Estimates for ideal, clean interfaces

ML-predicted r2SCAN+rVV10 predicts that Fd-3m LaNi2(100) on P4/nmm BiOF(001) (remark: this method failed a lab check: work of separation) has a work of separation of 1.2 J/m^2.
ML-predicted r2SCAN+rVV10 predicts that CsCl-type PrHg(111) covered by tetragonal CoPt(001) has a work of separation of 3.7 J/m^2.
ML-predicted r2SCAN+rVV10 gives the Tl(0001)/Ta2C(01−12) (anti-CdI2 structure) interface (remark: this method has passed no lab check, and failed one on pairs that react) a work of separation of 2.09 J/m^2.
ML-predicted r2SCAN+rVV10 predicts that cubic SrN2O6(111) covered by 1T-PdTe2(0001) (remark: this method failed a lab check: work of separation) has a work of separation of 0.18 J/m^2.